# ML estimates for possibly hypothetical materials (not calculations)

Calculations on IrSb [P6<sub>3</sub>/mmc] with ML-r²SCAN, quasi-harmonic to first order yield a mean linear thermal expansion coefficient at room temperature from r2SCAN of 9.7 10⁻⁶/K.
Calculations on a (110)-oriented surface of K<sub>2</sub>GeO<sub>3</sub> (potassium metagermanate) [Cmc2<sub>1</sub>] with ML-r²SCAN+rVV10 yield a γ<sub>surf</sub> of 0.54 J/m2.
With ML-HSE06 + SOC, we obtain for AlSb/Al0.25In0.75As0.75P0.25 on GaAs(001) (remark: this method failed a lab check) an electron barrier from the first layer into the second layer of -0.10 eV.
Calculations on YZn2Cu2Ru [Pmn21] with ML-r2SCAN meta-GGA yield a predicted E<sub>g</sub> of 0.00 eV.
Calculations on a ZrTe<sub>3</sub> contact to AlAs(001) with ML-r²SCAN with HSE06 band edges (remark: this method failed a lab check) yield an n-type Schottky barrier height of 0.87 eV.
Calculations on MgO<sub>3</sub>ScSeSm [P1] with ML-HSE06 hybrid DFT (remark: 4f levels left out) yield a predicted E<sub>g</sub> of 3.75 eV.
With ML-r2SCAN meta-GGA, we obtain for Al16SiAs15 [Cm] an unscreened plasma frequency of 1.69 eV.
Calculations on Cs<sub>6</sub>Eu<sub>3</sub>O<sub>36</sub>P<sub>4</sub>V<sub>8</sub> [P-1] with ML-r2SCAN meta-GGA yield a high-frequency dielectric constant ε<sub>∞</sub> of 4.07.
With ML-r2SCAN meta-GGA, we obtain for La<sub>2</sub>NiSi<sub>3</sub>Zn<sub>2</sub> [Amm2] an unscreened plasma frequency of 3.06 eV.
Calculations on Cu<sub>16</sub>Ge<sub>4</sub>Mo<sub>3</sub> [P3] with ML-r²SCAN+rVV10 yield a shear modulus G of 60 GPa.
With ML-r²SCAN+rVV10, we obtain for Sb(0001) on Sr-ended SrHfO3(101) (orthorhombic perovskite structure) (remark: this method failed a lab check) a work of separation W<sub>sep</sub> of 0.37 J/m2.
Calculations on Sr2NiAg3 [Pmm2] with ML-r2SCAN meta-GGA yield an unscreened plasma frequency of 4.26 eV.
With ML-HSE06 hybrid DFT, we obtain for YSbSe [R-3m] a predicted E<sub>g</sub> of 0.00 eV.
Calculations on a film of cubic NaCl(100) on cubic AlP(110) with ML-r²SCAN+rVV10 with HSE06 band edges yield a hole barrier from the film into the substrate of -3.02 eV.
Calculations on Li<sub>2</sub>SrSiO<sub>4</sub> (lithium strontium orthosilicate) [P3<sub>1</sub>21] with ML-r2SCAN meta-GGA yield a static relative permittivity of 8.4.
Calculations on HgO<sub>5</sub>Ti<sub>2</sub> [C2] with ML-r2SCAN meta-GGA yield a m<sub>h</sub> of 2.63 m₀.
Calculations on Ag<sub>18</sub>Ba<sub>3</sub>S<sub>8</sub>Se<sub>4</sub> [C2/m] with ML-GW (G₀W₀@HSE06) yield a predicted E<sub>g</sub> of 1.24 eV.
Calculations on CrSi<sub>4</sub>Ti<sub>5</sub> [Aem2] with ML-r2SCAN meta-GGA yield a bulk elastic modulus of 144 GPa.
Calculations on a neutral V<sub>O</sub> center in Ag<sub>2</sub>O<sub>11</sub>P<sub>4</sub> [R-3c] (oxygen chemical potential at its upper limit) with ML-HSE06 hybrid DFT yield a formation energy E<sub>f</sub> of 3.35 eV.
Calculations on InLaPo<sub>2</sub> [Amm2] with ML-r2SCAN meta-GGA yield a shear modulus G of 25.6 GPa.
With ML-r2SCAN meta-GGA, we obtain for Mg<sub>2</sub>Ta(100) surface [Pnma] a γ<sub>surf</sub> of 1.06 J/m2.
With ML-r²SCAN+rVV10, we obtain for monolayer SnS2 on graphite an unrelaxed work of separation W<sub>sep</sub> of 0.28 J/m2.
With ML-HSE06 + SOC, we obtain for the GeSn (12.5% Sn)/MgS interface on Ge(110) (remark: this method failed a lab check) a hole barrier from the first layer into the second layer of 2.54 eV.
With ML-r²SCAN+rVV10, we obtain for BeBi<sub>2</sub>Mg<sub>2</sub> [P4<sub>2</sub>/n] (at a temperature of 300 K) a k<sub>L</sub> (no isotope scattering) of 1.54 W m-1 K-1.